Properties predicted by machine learning (not first-principles results).

At the ML-r²SCAN level, CaRhZn11 [C2/m, No. 12] shows an unscreened plasma energy (minimum over polarisation directions) of 4.31 eV.

At the ML-HSE level, ordered Sr0.5Ca0.5H2 [Pnma, No. 62] shows an estimated Eg^dir of 4.15 eV.

According to ML-r²SCAN, Fe3Co2NiB5 [P-62m] has a constant-volume specific heat capacity at 298 K of 0.510 J/(g K).

At the ML-r2SCAN+rVV10 level, La3Zr4Mn6In12Hg6 [Cm, No. 8] shows an absolute value of the spin polarization at EF of 0.6 %.

According to ML-r²SCAN, Ca12Cu9Sn3Ge3Rh5 [P-3m1, No. 164] has a spectral reflectance R(λ) at 550 nm of 50.7 %.

At the ML-r²SCAN level, In8Ga5Sn [I-4] shows a smallest principal plasma frequency of 4.99 eV.

According to ML-HSE06+D3, In2S(NH)(SH)Cl [P21, No. 4] has an estimated energy gap including spin-orbit interaction of 2.29 eV.

At the ML-r2SCAN+rVV10 and r2SCAN level, InGaTeSe [R3m, No. 160] shows an integrated IR intensity (strongest peak) of 274 km/mol.

According to ML-r2SCAN+rVV10 and r2SCAN, Fr2As3 [Fmmm] has a total IR intensity of 209 km/mol.

According to ML-r²SCAN, Rh2Ra3O5Cl2 [I4/mmm, No. 139] has an ωp,max of 1.82 eV.

According to ML-r2SCAN+rVV10, Au2Bi3Te3Se2 [I4/mmm] has a volume-normalised absorption cross-section of a small spherical particle in water over 400–700 nm of 11.0 μm²/μm³.

At the ML-r2SCAN+rVV10 level, C14H16N6NiO4S2 [P-1, No. 2] shows an estimated Eg^dir of 2.05 eV.

At the ML-r2SCAN+U shifted to the HSE06 gap level, ZrMn3(HSeN3)6(SeN3)2 [R-3, No. 148] shows an optical anisotropy Δn (589 nm) of 0.213.

At the ML-r2SCAN+rVV10 level, K2LiAuBr6 [I4/mmm] shows an estimated SOC-corrected minimum direct gap of 1.07 eV.

At the ML-r²SCAN level, Y2PtCu3Sn4 [P-4m2, No. 115] shows a B/G of 4.15.

At the ML-r2SCAN+rVV10 level, Ce8Fe4P3S [Cmm2, No. 35] shows a λ at the reflectance dip of 481 nm.

At the ML-r²SCAN level, Mg3AgGe3 [C2/m] shows a Poisson's ratio ν of 0.342.

According to ML-r²SCAN, UPtAg [F-43m] has an imaginary part of the interband dielectric function at 2 eV of 14.1.

According to ML-r²SCAN, MgMo2Pd12Au [P4/mmm, No. 123] has an imaginary part of the interband dielectric function at 1.5 eV of 51.4.

At the ML-r²SCAN level, Sc6Ru5Ir [Immm, No. 71] shows a mean sound velocity vm of 3.12 km s⁻¹.

At the ML-r²SCAN level, Na8Mg9Al4Pd3 [P3m1, No. 156] shows an elastic modulus of 38.0 GPa.

According to ML-r2SCAN+rVV10, NaBaP [P63/mmc, No. 194] (at 300 K) has a volumetric specific heat at constant volume of 1.40 MJ/(m³ K).

According to ML-r2SCAN+rVV10, Pa-3 PtP2(100) on P42/mnm SnO2(100) has a shortest interatomic distance across the interface of 1.53 Å.

According to ML-r2SCAN+rVV10, Y2Pd3Bi4 [Fmmm, No. 69] has an imaginary dielectric function ε2(633 nm) of 22.1.

According to ML-r2SCAN+rVV10, Au(001) on Nb2O5(111) (B-type pentoxide structure) (remark: this method failed a lab check) has a contact angle (CA) of 125 °.

According to ML-r²SCAN, LiBrO3 [R3m, No. 160] has a stiffness coefficient c11 of 73 GPa.

According to ML-r²SCAN, Ca8Zn9Si3 [Cmce, No. 64] has a mean sound velocity vm of 3.20 km s⁻¹.

According to ML-r2SCAN+rVV10, Ca3PbCl8 [R-3m] has a maximum ωLO(Γ) of 291 1/cm.

According to ML-r²SCAN, Ni2AuSi [P4/mmm, No. 123] has a reflectivity at the dip wavelength of 43.5 %.

At the ML-r²SCAN level, Mn8Cu7W [R-3m, No. 166] shows a d(log moment)/d(log volume) of 0.68.

At the ML-r²SCAN level, SrNi6Ge4 [P42/mnm, No. 136] shows a spectral reflectance R(λ) at 650 nm of 57.5 %.

At the ML-r²SCAN level, Nb3Ga9Co3B8 [I4/mmm, No. 139] shows a Poisson's ratio ν of 0.249.